At the ML-HSE06 + spin-orbit coupling level, an In₀.₀₆₂₅Al₀.₈₇₅Ga₀.₀₆₂₅Sb/In₀.₅Al₀.₅As₀.₉₃₇₅Sb₀.₀₆₂₅ heterostructure grown on In₀.₂₅Al₀.₇₅Sb(001) (remark: this method failed a lab check) shows an Ev(In₀.₀₆₂₅Al₀.₈₇₅Ga₀.₀₆₂₅Sb) - Ev(In₀.₅Al₀.₅As₀.₉₃₇₅Sb₀.₀₆₂₅) of 0.1 eV.
At the ML-r2SCAN level, a (1 2 1) slab of Br2 Ca1 (Pbca, No. 61) shows a VBM depth below vacuum of 7.2 eV.